Ge2As2Te5(0001) covered by hexagonal MoS2(0001) by ML-r2SCAN+rVV10 with HSE06 band edges -> valence band offset ΔEv (positive if lower in Ge2As2Te5) -0.83 eV
MgPtPd intermetallic (No. 62), (210) face by ML-BEEF-vdW, on RPBE's structures -> adsorption energy ΔE_ads of OOH calculated with the BEEF-vdW functional 2.94 eV
Nb3MoIr6Pd2 intermetallic (No. 2) by ML-r2SCAN, from the Fermi surface -> ⟨ωp⟩ 3.56 eV
V2AlC(0001) deposited on TiO2(100) (P4_2/mnm) by ML-r2SCAN+rVV10 with HSE06 band edges (remark: this method failed a lab check) -> n-SBH 0.49 eV
4H-SiC/a-Y0.7Hf0.3O1.41P0.16 interface by ML-r2SCAN with hybrid band edges (remark: a learned potential made the glass; this method failed a lab check) -> ΔEc (Y0.7Hf0.3O1.41P0.16 relative to 4H-SiC) 0.36 eV
(100) SrGe2O5 surface (No. 62) by ML-r²SCAN -> surface energy σ 0.59 J m⁻²
SrGaGe3MoO10 (C2) by ML-r²SCAN -> static dielectric constant 10.2
Ti (P63/mmc), dilute Ge solute by ML-r²SCAN -> E_sol relative to the pure solute element -1.35 eV
FrCaNbS4 (francium calcium niobium sulfide) (No. 11) by ML-HSE06 -> estimated electronic band gap 3.12 eV
a-HfSiO4/largely disordered Al3Tl interface by ML-r²SCAN (remark: a learned potential made the glass) -> work of separation W_sep without relaxation 1.00 J m⁻²
SrMgCdP2 (P2/m), (11-1) surface by ML-r²SCAN -> ionization potential 3.95 eV
Li2Th2ZrPF11 (No. 5) by ML-r²SCAN -> estimated electronic band gap 2.61 eV